{"compound": "YbCr2Ga20", "space_group": "Fd-3m", "system": "Ga migration by the interstitial mechanism, path: the easiest", "method": "ML-r²SCAN on a learned potential's paths", "migration energy ΔE_m [eV]": 0.3}
{"compound": "ZrSn", "space_group": "No. 62", "system": "neutral Sn monovacancy, Sn-rich regime", "method": "ML-r2SCAN", "ΔE_f [eV]": 2.2}
{"compound": "MgTe2", "space_group": "Pa-3", "system": "O on Te's site", "method": "ML-r²SCAN+rVV10 with HSE06 band edges", "remark": "further charges may be stable", "(0/-) thermodynamic transition level above the valence band edge [eV]": 0.5}
{"compound": "Na2NiIn2O5", "space_group": "No. 160", "method": "ML-r²SCAN+U", "static dielectric constant κ": 11}
{"compound": "RaIr2O6", "space_group": "No. 162", "system": "neutral O monovacancy, O-rich regime", "method": "ML-r2SCAN", "ΔE_f [eV]": 2.9}
{"compound": "Ni4IrPt4", "space_group": "No. 139", "method": "ML-r2SCAN", "bulk elastic modulus [GPa]": 243}
{"compound": "Li2CuTaS4", "space_group": "No. 111", "method": "ML-r²SCAN+rVV10 and PBEsol+U", "ion-clamped dielectric constant": 4.0}
{"compound": "a-Ge0.7Lu0.3O1.85/Si heterojunction", "method": "ML-r²SCAN with hybrid band edges", "remark": "a learned potential made the glass; this method failed a lab check", "conduction band offset (CBO, Ge0.7Lu0.3O1.85 relative to Si) [eV]": 0.6}
{"compound": "Ca4ScSbO8", "space_group": "Cmmm", "method": "ML-PBEsol", "bulk elastic modulus [GPa]": 123}
{"compound": "amorphous Al52La41Hf7 oxide", "method": "ML-r²SCAN+rVV10", "remark": "a learned potential made the glass", "mass density ρ_m [g/cm^3]": 5.1}
{"compound": "ordered PbZr0.5Ti0.5O3", "space_group": "No. 160", "system": "Ta substituting for Zr", "method": "ML-HSE06", "remark": "further charges may be stable", "(+/0) thermodynamic transition level above the valence band edge [eV]": 3.4}
{"compound": "Fd-3m NdMg2(110)/Fm-3m SrO(100) contact", "method": "ML-r²SCAN+rVV10 with HSE06 band edges", "remark": "this method failed a lab check; 4f levels left out", "Schottky barrier to the conduction band [eV]": 0.6}
{"compound": "NiPd3O6", "space_group": "No. 65", "method": "ML-PBEsol+U", "remark": "without LO-TO splitting", "highest phonon wavenumber at q = 0 (without LO–TO splitting) [1/cm]": 684}
{"compound": "Pt3Sn(111)/C40-structured NbSi2(0001)", "method": "ML-r²SCAN+rVV10", "remark": "this method failed a lab check", "work of separation [J m-2]": 3.8}
{"compound": "CaY2Al18Pd3", "space_group": "No. 123", "method": "ML-r²SCAN, quasi-harmonic to first order", "r²SCAN orientation-averaged coefficient of linear thermal expansion at room temperature [ppm/°C]": 13}
{"compound": "MoPt2Si3 on top of diamond(001)", "method": "ML-r²SCAN with HSE06 band edges", "remark": "this method failed a lab check", "Schottky barrier to the conduction band [eV]": 4.6}